Surrogate-model predictions:

At the ML-DFT-r2SCAN level, LaSnSb in Cmcm, no. 63 shows a resistivity ρ at 300 K of 26.5 uOhm cm.
At the ML-DFT-r2SCAN level, amorphous Si74Sc17Al5Ta4 oxide (remark: a learned potential made the glass) shows an energy of formation (E_form) of -3.03 eV per atom.
According to an ML model of a dielectric-dependent hybrid with spin–orbit coupling, the Sr0.5Pb0.5Zr0.5Sn0.5O3/Ca0.5Pb0.5SnO3 heterojunction, strained to CaHfO3 (001) (remark: this method failed a lab check) has an Ev(Sr0.5Pb0.5Zr0.5Sn0.5O3) - Ev(Ca0.5Pb0.5SnO3) of -0.01 eV.
At the ML-r2SCAN+rVV10 level, Sn0.54Al0.46O1.64N0.086 glass (remark: a learned potential made the glass) shows an elastic modulus of 148 GPa.
According to ML-r2SCAN+U, Na2Ni3F8 in C2/m has an effective mass of electrons of 11.3 m₀.
According to ML-DFT-r2SCAN, a (100) slab of Ta3TiNb5AgH in I-4, no. 82 has a specific surface energy of 2.25 J m⁻².
According to ML-r2SCAN+rVV10, Y6VTe2 in P-62m, no. 189 has an intraband plasma frequency of 1.50 eV.
At the ML-DFT-r2SCAN level, Tl2SiSe3O9 in P-1, no. 2 (remark: without LO-TO splitting) shows a highest phonon wavenumber at q = 0 (without LO–TO splitting) of 940 cm^-1.